Learned estimates of DFT results for possibly hypothetical materials

At the ML-r2SCAN shifted to the HSE06 gap + SOC level, Rb₃Ca₅Bi₃I₈Cl₁₈ (P312) shows a refractive index for 589 nm light polarised normal to the c axis of 2.0. At the ML-r2SCAN meta-GGA level, Mg₆NiPt₂ (P6₃/mcm) shows a Q_LSP (−ε′/ε″) at 633 nm of 0.7.